Properties predicted by machine learning for known or invented materials (not first-principles results).

[an ML model of a dielectric-dependent hybrid + spin-orbit coupling] β-(AlxGa1−x)2O3 (x = 0.125)/β-Ga2O3 heterojunction, pseudomorphic on β-Al1.25In0.25Ga0.5O3(010) (remark: this method failed a lab check): valence-band offset (β-Al0.25Ga1.75O3 minus β-Ga2O3) = 0.0 eV
[an ML model of a dielectric-dependent hybrid + spin-orbit coupling] SrSnxTi1−xO3 (x = 0.5)/BaxSr1−xTiO3 (x = 0.5) heterojunction, pseudomorphic on KTaO3(001) (remark: this method failed a lab check): valence-band offset (SrSn0.5Ti0.5O3 minus Ba0.5Sr0.5TiO3) = -0.6 eV
[an ML model of a dielectric-dependent hybrid + spin-orbit coupling] SrxPb1−xSnO3 (x = 0.5)/SrZrxSn1−xO3 (x = 0.25) heterojunction, pseudomorphic on Sr0.5Pb0.5ZrO3(001) (remark: this method failed a lab check): valence-band offset (Sr0.5Pb0.5SnO3 minus SrZr0.25Sn0.75O3) = 0.9 eV
[an ML model of a dielectric-dependent hybrid + spin-orbit coupling] PbTiO3/K0.5Ag0.5Ta0.75Sb0.25O3 on KTa0.75Sb0.25O3(001) (remark: this method failed a lab check): valence-band offset (PbTiO3 minus K0.5Ag0.5Ta0.75Sb0.25O3) = 1.1 eV
[an ML model of a dielectric-dependent hybrid + spin-orbit coupling] β-Al0.5Ga1.5O3/β-Al1.5In0.5O3 on β-Al1.25In0.25Ga0.5O3(001) (remark: this method failed a lab check): valence-band offset (β-Al0.5Ga1.5O3 minus β-Al1.5In0.5O3) = 0.2 eV
[an ML model of a dielectric-dependent hybrid + spin-orbit coupling] PbSnO3/KTaO3 on LaScO3(001) (remark: this method failed a lab check): valence-band offset (PbSnO3 minus KTaO3) = 0.5 eV
[an ML model of a dielectric-dependent hybrid + spin-orbit coupling] KNbO3/PbTiO3 heterojunction, pseudomorphic on KTaO3(001) (remark: this method failed a lab check): valence-band offset (KNbO3 minus PbTiO3) = -1.0 eV
[an ML model of a dielectric-dependent hybrid + spin-orbit coupling] KTaxSb1−xO3 (x = 0.5)/CaHfO3 heterojunction, pseudomorphic on SrTiO3(001) (remark: this method failed a lab check): valence-band offset (KTa0.5Sb0.5O3 minus CaHfO3) = -0.4 eV
[an ML model of a dielectric-dependent hybrid + spin-orbit coupling] LaAlO3/NaSbO3 on SrGeO3(001) (remark: this method failed a lab check): valence-band offset (LaAlO3 minus NaSbO3) = 0.9 eV
[an ML model of a dielectric-dependent hybrid + spin-orbit coupling] LaAlxY1−xO3 (x = 0.25)/La0.5Bi0.5Al0.25Sc0.75O3 heterojunction, pseudomorphic on BiAl0.25Sc0.75O3(001) (remark: this method failed a lab check): valence-band offset (LaAl0.25Y0.75O3 minus La0.5Bi0.5Al0.25Sc0.75O3) = -0.7 eV
[an ML model of a dielectric-dependent hybrid + spin-orbit coupling] AgTaO3/BaxPb1−xTiO3 (x = 0.5) heterojunction, pseudomorphic on PrScO3(001) (remark: this method failed a lab check): valence-band offset (AgTaO3 minus Ba0.5Pb0.5TiO3) = -0.2 eV
[an ML model of a dielectric-dependent hybrid + spin-orbit coupling] BaHfxGe1−xO3 (x = 0.5)/LaScxLu1−xO3 (x = 0.5) heterojunction, pseudomorphic on SrTiO3(001) (remark: this method failed a lab check): valence-band offset (BaHf0.5Ge0.5O3 minus LaSc0.5Lu0.5O3) = -0.8 eV
[an ML model of a dielectric-dependent hybrid + spin-orbit coupling] SrxCa1−xHfO3 (x = 0.5)/PbZrxSn1−xO3 (x = 0.25) heterojunction, pseudomorphic on PbHf0.25Sn0.75O3(001) (remark: this method failed a lab check): valence-band offset (Sr0.5Ca0.5HfO3 minus PbZr0.25Sn0.75O3) = -1.0 eV
[an ML model of a dielectric-dependent hybrid + spin-orbit coupling] Sr0.5Pb0.5Sn0.75Ti0.25O3/LaInxLu1−xO3 (x = 0.5) heterojunction, pseudomorphic on Sr0.5Pb0.5TiO3(001) (remark: this method failed a lab check): valence-band offset (Sr0.5Pb0.5Sn0.75Ti0.25O3 minus LaIn0.5Lu0.5O3) = 0.3 eV
[an ML model of a dielectric-dependent hybrid + spin-orbit coupling] SrZrxHf1−xO3 (x = 0.25)/Sr0.5Pb0.5Hf0.25Ti0.75O3 heterojunction, pseudomorphic on BaTiO3(001) (remark: this method failed a lab check): valence-band offset (SrZr0.25Hf0.75O3 minus Sr0.5Pb0.5Hf0.25Ti0.75O3) = -1.4 eV
[an ML model of a dielectric-dependent hybrid + spin-orbit coupling] LaxY1−xInO3 (x = 0.5)/Ba0.5Ca0.5Hf0.75Ge0.25O3 heterojunction, pseudomorphic on SrTiO3(001) (remark: this method failed a lab check): valence-band offset (La0.5Y0.5InO3 minus Ba0.5Ca0.5Hf0.75Ge0.25O3) = 0.7 eV
[an ML model of a dielectric-dependent hybrid + spin-orbit coupling] NaTaxSb1−xO3 (x = 0.25)/PbHfO3 heterojunction, pseudomorphic on PrScO3(001) (remark: this method failed a lab check): valence-band offset (NaTa0.25Sb0.75O3 minus PbHfO3) = -1.3 eV
[an ML model of a dielectric-dependent hybrid + spin-orbit coupling] La0.5Y0.5Ga0.25Sc0.75O3/PbHfxTi1−xO3 (x = 0.25) heterojunction, pseudomorphic on SrHf0.5Sn0.5O3(001) (remark: this method failed a lab check): valence-band offset (La0.5Y0.5Ga0.25Sc0.75O3 minus PbHf0.25Ti0.75O3) = -1.0 eV
[an ML model of a dielectric-dependent hybrid + spin-orbit coupling] NaTaO3/KNbO3 heterojunction, pseudomorphic on SrTiO3(001) (remark: this method failed a lab check): valence-band offset (NaTaO3 minus KNbO3) = -0.3 eV
[an ML model of a dielectric-dependent hybrid + spin-orbit coupling] BaSnO3/NaNbO3 on CaZrO3(001) (remark: this method failed a lab check): valence-band offset (BaSnO3 minus NaNbO3) = -0.6 eV
[an ML model of a dielectric-dependent hybrid + spin-orbit coupling] β-Al0.25In0.5Ga1.25O3/β-(AlxGa1−x)2O3 (x = 0.375) heterojunction, pseudomorphic on β-Al1.25Ga0.75O3(001) (remark: this method failed a lab check): valence-band offset (β-Al0.25In0.5Ga1.25O3 minus β-Al0.75Ga1.25O3) = 0.3 eV
[an ML model of a dielectric-dependent hybrid + spin-orbit coupling] BaZrxSn1−xO3 (x = 0.75)/PbSnO3 heterojunction, pseudomorphic on SrZr0.75Sn0.25O3(001) (remark: this method failed a lab check): valence-band offset (BaZr0.75Sn0.25O3 minus PbSnO3) = -0.9 eV
[an ML model of a dielectric-dependent hybrid + spin-orbit coupling] LaInxLu1−xO3 (x = 0.25)/SrSnO3 heterojunction, pseudomorphic on LaScO3(001) (remark: this method failed a lab check): valence-band offset (LaIn0.25Lu0.75O3 minus SrSnO3) = 1.1 eV
[an ML model of a dielectric-dependent hybrid + spin-orbit coupling] LaAlxSc1−xO3 (x = 0.75)/LaAlO3 heterojunction, pseudomorphic on NdGaO3(001) (remark: this method failed a lab check): valence-band offset (LaAl0.75Sc0.25O3 minus LaAlO3) = 0.0 eV